Machine-learning estimates, not calculations

Pm-3m CoAl(110) on P-6m2 NbN(10-10); ML-estimated r²SCAN+rVV10; work of separation per unit area: 2.7 J m-2
Fd-3m YIr2(110) on Fm-3m CaO(100); ML-estimated r²SCAN+rVV10 (remark: this method failed a lab check: work of separation); work of separation per unit area: 1.2 J m-2
LaH₂ (110) grown on Sc₅Ge₃ (101̄0); ML-estimated r²SCAN+rVV10; work of separation per unit area: 1.6 J m-2
Mo₅Si₃ (101) grown on Ir₃Ge₇ (110); ML-estimated r²SCAN+rVV10; work of separation per unit area: 3.1 J m-2
Zr₂InN (0001) grown on YGa₂ (101̄1); ML-estimated r²SCAN+rVV10; work of separation per unit area: 3 J m-2
Rb₂S₃ (010) grown on Ca₄Sb₂O (001); ML-estimated r²SCAN+rVV10; work of separation per unit area: 0.4 J m-2
NiSb (101̄1) grown on NbRu (111); ML-estimated r²SCAN+rVV10; work of separation per unit area: 3.8 J m-2
ZrC (100) grown on PtCoO₂ (011̄2); ML-estimated r²SCAN+rVV10; work of separation per unit area: 1.9 J m-2
La (001)/Mo₂C (110) (ζ-Fe2N structure); ML-estimated r²SCAN+rVV10 (remark: this method has passed no lab check, and failed one on pairs that react); interface separation energy: 3.1 J m-2
Ge (100) grown on RbCaF₃ (100); ML-estimated r²SCAN+rVV10; work of separation per unit area: 0.4 J m-2
I41/amd Mo2N(101) on P63/mmc La(0001); ML-estimated r²SCAN+rVV10; work of separation per unit area: 3.4 J m-2
Zn (0001) grown on ErSb (100); ML-estimated r²SCAN+rVV10; work of separation per unit area: 1.1 J m-2
NbP (001) grown on SrNiF₆ (112̄0); ML-estimated r²SCAN+rVV10 (remark: this method failed a lab check: work of separation); work of separation per unit area: 5.3 J m-2
SrPd₂ (100) grown on Hf₃Al₃C₅ (0001); ML-estimated r²SCAN+rVV10; work of separation per unit area: 3.1 J m-2
HgIn (101̄4) grown on LiOH (001); ML-estimated r²SCAN+rVV10 (remark: this method failed a lab check: work of separation); work of separation per unit area: 0.3 J m-2
TiAl(101) on O-ended PtCoO2(01−11) (delafossite structure); ML-estimated r²SCAN+rVV10 (remark: this method has passed no lab check, and failed one on pairs that react); interface separation energy: 4.5 J m-2
Pm-3m LaB6(111) on P63/mmc AuSn(0001); ML-estimated r²SCAN+rVV10; work of separation per unit area: 1.5 J m-2
Ga (100) grown on Bi₂Te₃ (0001); ML-estimated r²SCAN+rVV10 (remark: this method failed a lab check: work of separation); work of separation per unit area: 0.4 J m-2
CoAl₂O₄ (111) grown on ZnO (0001)A; ML-estimated r²SCAN+rVV10; work of separation per unit area: 1.7 J m-2
Hf (0001)/MgGa₂O₄ (001) (spinel structure); ML-estimated r²SCAN+rVV10 (remark: this method failed a lab check: a work of adhesion's change between two substrates); interface separation energy: 2.3 J m-2
Nb (110)/Ti-terminated Ti₃AlC₂ (0001) (312 MAX structure); ML-estimated r²SCAN+rVV10 (remark: this method has passed no lab check, and failed one on pairs that react); interface separation energy: 4.4 J m-2
Ca₂ZnN₂ (110) grown on CaWO₄ (101); ML-estimated r²SCAN+rVV10; work of separation per unit area: 1.1 J m-2
Mo (110)/TiSi (110) (FeB structure); ML-estimated r²SCAN+rVV10 (remark: this method has passed no lab check, and failed one on pairs that react); interface separation energy: 3.9 J m-2
CuZn (110)/RuO₂ (100) (rutile structure); ML-estimated r²SCAN+rVV10 (remark: this method has passed no lab check, and failed one on pairs that react); interface separation energy: 1.9 J m-2